Rough figures, taken from calculations and perturbed at random.

Note that the approximate DFT-HSE06 binding energy E<sub>b</sub> (neutral pair from neutral constituents, isolated defects minus complex) for the Ag<sub>Zn</sub>–Sn<sub>Zn</sub> pair in wurtzite ZnO (#186) is about 2.26 eV.
For the peak energy of the highest guest-atom jump for F migration by the vacancy mechanism in In2O3 (Ia-3, bixbyite, on O's site, paired with a vacancy of O, charge +1) (remark: r2SCAN's barrier changed by -0.48 eV from the smaller supercell to the larger, so it may not be converged in the cell's size; The final single points moved r2SCAN's barrier by +0.17 eV, so it depends on the k-points, or on which electronic state a run finds; At the lowest form or the saddle a carrier is only weakly bound, and spreads over much of the supercell), the approximate DFT-r2SCAN value is 0.87 eV.
As for substitutional S on Si site 2 of plane 2, with 4 Si nearest neighbors, in sample 4 of an amorphous Ni<sub>0.50</sub>Si<sub>0.50</sub> contact to Si, the E<sub>seg</sub> (bulk → site) with approximate r2SCAN (VASP, unrelaxed) comes out at about -1.11 eV.
Result for Ti on Si's site next to interstitial H in beta-Si3N4 (P63/m), approximate DFT-HSE06 level, binding energy E<sub>b</sub> ((Ti<sub>Si</sub>-H<sub>i</sub>)<sup>-1</sup> formed from Ti<sub>Si</sub><sup>0</sup> + H<sub>i</sub><sup>-1</sup>, isolated defects minus complex): 1.06 eV.
For the conduction band offset (WTe<sub>2</sub> relative to MoTe<sub>2</sub>) for WTe2 on MoTe2, the approximate r2SCAN+rVV10 with HSE06 band edges value is about 0.1 eV.
Applied to a vertical PtSSe/WSeS heterostructure of monolayers, approximate r2SCAN+rVV10 with HSE06 band edges gives the conduction band offset (PtSSe relative to WSeS) as 0.2 eV.
Within approximate DFT-r2SCAN, the migration barrier along [0 0 1] for Cr migration by the interstitial mechanism in TiO2 (P42/mnm, rutile, charge +3, unpaired electrons: 3) (remark: By the program's test, r2SCAN's top is a crossing of two electronic states, and not a smooth saddle) comes to 1.41 eV.
The valence band offset (InSe relative to InOCl) that approximate r2SCAN+rVV10 with HSE06 band edges assigns to a vertical InOCl/InSe heterostructure of monolayers (remark: this method failed a lab check: barrier for holes) is 2.0 eV.
As for a substitutional Si impurity (Al or Ga site) at the Al<sub>0.25</sub>Ga<sub>0.75</sub>N/GaN(0001) interface (0.95 × 10¹⁴ atoms per square centimeter), the dopant energy at the interface relative to that in bulk Al<sub>0.25</sub>Ga<sub>0.75</sub>N with approximate DFT-r2SCAN comes out at 0.0 eV.
The approximate DFT-r2SCAN value of the dopant energy at the interface relative to that in bulk Si<sub>0.75</sub>Ge<sub>0.25</sub> for O as an interstitial at the interface of Si0.75Ge0.25 on Si(001) (1.69×10¹⁴ per cm²) (remark: the alloy is an ordered stand-in; a nearly equal site gives another shift) is 0.0 eV.
The approximate r2SCAN (VASP, unrelaxed, k points: 2) functional places the electron Schottky barrier shift Δφ<sub>Bn</sub> for B for Si in plane 5 (site 2, with 4 Si as neighbours) at a contact of amorphous Ti0.50Si0.50 on Si, sample 10 at about 1.25 eV.
Here the ΔE<sub>m</sub> for 3D migration for Au migration by the interstitial mechanism in Y2O3 (Ia-3, bixbyite, charge +1) is given by approximate DFT-r2SCAN as about 0.84 eV.
This section concerns a vertical TeO<sub>2</sub>/BiITe heterostructure of monolayers, whose conduction band offset (TeO<sub>2</sub> relative to BiITe) in approximate r2SCAN+rVV10 with HSE06 band edges is 1.78 eV.
